# Learned estimates of DFT results for known or invented materials (not calculations)

Calculations on amorphous Ge–Si–Te–S (25 at.% Ge, 16 at.% Si, 35 at.% Te and 24 at.% S) with ML-r2SCAN with HSE06's shift (remark: a learned potential made the glass; this method failed a lab check) yield a predicted Tauc-plot optical bandgap of 0.9 eV.

With ML-HSE06 with spin–orbit coupling, we obtain for the interface of Cd$_{0.4375}$Zn$_{0.5625}$Se with GaSb$_{0.6875}$As$_{0.3125}$ on a (001) InAs substrate (remark: this method failed a lab check) a conduction band offset ΔE$_c$ (positive if lower in Zn$_{0.5625}$Cd$_{0.4375}$Se) of 0.1 eV.

Calculations on the (110) surface of AuBS2 (C2/c) with ML-r2SCAN+rVV10 yield a surface formation energy of 0.2 J/m^2.

With ML-r²SCAN, we obtain for a neutral missing zinc atom (VZn) in MnPtZn$_4$ (P2$_1$/m) (Zn-rich) a defect formation energy of 0.7 eV.

Calculations on Ba$_5$TaN$_6$ (C2/m) with ML-r²SCAN yield a ΔE$_f$ of -0.9 eV atom⁻¹.

Calculations on BaLaYZr$_3$O$_{10}$ (P$\bar{1}$) with ML-r²SCAN yield a predicted energy band gap of 4.2 eV.

Calculations on AgCuHfSe2S (Cmcm) with ML-HSE06 yield a predicted energy band gap of 1.2 eV.

Calculations on a neutral missing selenium atom (VSe) in TaNbSe$_3$ (P2$_1$/m) (Se-rich) with ML-r²SCAN yield a defect formation energy of 3.2 eV.